## CuTi5Nb18O36 [P1]
ML-hybrid DFT (HSE06) results
predicted VBM–CBM gap: 0.79 eV

## Ca3MoO6 [R-3], N-on-O substitution (N_O)
ML-r²SCAN with HSE06 band edges results
remark: further charges may be stable
trap level E_t − E_v (+/0): 1.74 eV

## YGaSe2 [R-3m]
ML-r²SCAN+rVV10 results
conduction-band effective mass: 0.66 m_e

## Ca2Zn3Al [Cm]
ML-DFT (r2SCAN) results
ω_p: 4.13 eV

## Fe/a-HfO2 interface, interfacial oxygen 7 nm⁻²
ML-DFT (r2SCAN) results
remark: a learned potential made the glass; this method failed a lab check
effective gate work function φ_m,eff: 4.91 eV

## ThBeSi [P63/mmc], (10-13) slab
ML-r²SCAN+rVV10 results
surface energy γ: 1.98 J/m^2

## NdPO4 (001)/CuGaS2 (110) heterointerface
ML-r²SCAN+rVV10 with HSE06 band edges results
remark: 4f levels left out
valence band offset of NdPO4 with respect to CuGaS2: -3.23 eV

## K6Li9Cr5Co10O30 [P-3m1]
ML-r²SCAN+U results
E_f: -1.86 eV/atom